Task: estimate the ML-HSE06 result for the (0 0 1) surface of Na2GeO3 (space group C2/m) (from the bulk band edges).
Answer: ionization energy 3.6 eV

Task: estimate the ML-DD-r2SCANH with spin-orbit coupling result for Rb2ZnSiSe4 (space group P-1).
Answer: predicted band gap 4.4 eV